{"formula": "K4ZrF10", "sg": "I4/m", "xc": "ML-hybrid DFT (HSE06)", "estimated band gap [eV]": 3.85}
{"formula": "C₂₄H₂₀BrNO₃(011)", "sg": "P1, no. 1", "case": "from the bulk band edges", "xc": "ML-DFT (r2SCAN)", "ionization potential [eV]": 5.49}